Estimates, from a fitted model

For each compound: ML-estimated atomic volume [Å³]; ML-estimated Debye temperature [kelvins]; ML-estimated ΔH_f [eV per atom]; ML-estimated Young's modulus [gigapascals]
In₂NCl₃ (space group C2/m, No. 12): 22.7, 203, -0.96, 40.9
NiGa4: 16.30, 331, -0.25, 125
CsAlZnP2O8: 15.33, 360, -2.72, 62
HoPdSb: 22.8, 269, -1.21, 119
Cs₃Dy₂Ga₂Ag₃Se₉: 29.0, 170, -1.23, 37.7
Re₀.₉Ta₀.₁: 14.96, 347, -0.04, 398
GaSeCl: 26.3, 188, -1.06, 31.7
Al₄Si₂S₃O₇: 14.45, 592, -2.75, 142
RbCeF₅: 17.39, 221, -3.72, 35.6
HfTeP: 21.5, 274, -1.00, 121
K2TeSnO6: 13.00, 528, -1.80, 195
BeRh₆P₄ (space group P-6m2, No. 187): 12.94, 346, -0.71, 170
Li2Si4Ru5: 12.98, 448, -0.54, 236
TmAs₂BrO₄ (space group P4/mmm, No. 123): 15.44, 321, -2.11, 87
Mg0.62Cu0.38Ti2O5: 11.01, 615, -3.04, 193
InH₉AuC₅F₃ (space group Pnma, No. 62): 11.16, 199, -0.42, 14.3
VCo₂Pd: 12.32, 456, -0.12, 261
PdSe₀.₃₅Mg₁.₆₅: 18.18, 298, -0.69, 91
Ca₂VO₇Sb₀.₈₁As₀.₁₉: 13.43, 455, -2.68, 116
Li2HfH6O6 (space group R-3): 8.64, 427, -1.84, 67
Y3BWO9: 11.91, 443, -3.30, 156
Y₇TlGa₂S₁₄: 22.9, 289, -1.94, 77
K₃H₂S₂ClO₇: 15.80, 277, -1.77, 27.3
Pr₂B₃Br: 17.67, 371, -0.94, 134
Lu₂ZrGa₈Te₇Se₂: 26.5, 208, -0.80, 61
K₂Si₂Se₅: 29.4, 164, -0.98, 20.4
BaLa₂Sn₃O₁₀: 14.02, 469, -2.79, 203
AsH₇Na₂O₉Pb: 10.62, 316, -1.25, 41.8
CsHoSe2 (space group R-3m): 31.8, 204, -1.99, 59
Ba₂AlTaS₆: 23.8, 264, -1.77, 69
CaGaTe2F4: 19.71, 228, -2.41, 44.4
RbLiSe₂O₅: 16.55, 237, -1.47, 31.0